# Predictions of a model fitted to DFT for real and hypothetical materials (not first-principles results)

At the ML-r²SCAN level, monoclinic SiPbAsSe3 [P21/m, No. 11] shows a hole mass of 0.71 m_e.
At the ML-r2SCAN+rVV10 level, triclinic C13H13AgN2O2S [P-1, No. 2] shows a hole mass of 6.9 m_e.
At the ML-r²SCAN level, orthorhombic SrMg2MoN4 [Pmn21, No. 31] shows a hole mass of 2.42 m_e.
According to ML-r²SCAN, triclinic Sr8Cr7MoO32 [P1, No. 1] has a hole mass of 14.2 m_e.
At the ML-r²SCAN level, tetragonal InGeIrO6 [P42nm, No. 102] shows a hole mass of 3.4 m_e.
According to ML-r²SCAN, KGeP2O7·2H2O [P21/c] has a hole mass of 10.7 m_e.
According to ML-r²SCAN, orthorhombic C10H10N4O6 [Fdd2, No. 43] has a hole mass of 10.2 m_e.
At the ML-r2SCAN+rVV10 level, orthorhombic AlHTe [Pnma, No. 62] shows a hole mass of 0.89 m_e.
According to ML-r2SCAN+rVV10, GaPoAuSBr10 [P-1] has a hole mass of 4.5 m_e.
At the ML-r2SCAN+rVV10 level, monoclinic SiTeWS4 [C2/c, No. 15] shows a hole mass of 1.14 m_e.
At the ML-r²SCAN level, monoclinic CrIn4Rh3S6O30 [C2/m, No. 12] shows a hole mass of 12.4 m_e.
According to ML-r2SCAN+rVV10, Sc2H11C14S2N4 [P21] has a hole mass of 6.3 m_e.
According to ML-r2SCAN+rVV10, tetragonal Cs9MgAs8Cl7 [P-42m, No. 111] has a hole mass of 4.3 m_e.
At the ML-r2SCAN+U+rVV10 level, triclinic Zn(AsF6)2 [P-1, No. 2] shows a hole mass of 16.8 m_e.
At the ML-HSE06 with spin-orbit coupling where it matters, averaged at 300 K, over all directions level, cubic Cd3ZnS4 [P-43m, No. 215] shows a mean hole mass in HSE06 of 0.89 mₑ.
At the ML-r2SCAN+U+rVV10 level, rhombohedral Fr2NpMnBr8 [R3, No. 146] shows a hole mass of 12.2 m_e.
At the ML-r²SCAN level, trigonal CsKHgF6 [P3m1, No. 156] shows a hole mass of 18.3 m_e.
At the ML-r²SCAN level, monoclinic Cs2LiPu3O12 [Pc, No. 7] shows a hole mass of 10.5 m_e.
According to ML-r2SCAN+rVV10, Sr2OBrF [P3m1] has a hole mass of 8.5 m_e.
At the ML-r2SCAN+rVV10 level, monoclinic B13H11Br3O5 [P21, No. 4] shows a hole mass of 10.1 m_e.
At the ML-r²SCAN level, monoclinic Na3AlCr2S6 [C2/m, No. 12] shows a hole mass of 2.45 m_e.
At the ML-r²SCAN level, LiP4N7 [C2/c] shows a hole mass of 1.98 m_e.
According to ML-r²SCAN, V2Pd3S8 [Pbam] has a hole mass of 1.65 m_e.
At the ML-r²SCAN level, orthorhombic MgSrYNbO6 [P222, No. 16] shows a hole mass of 4.0 m_e.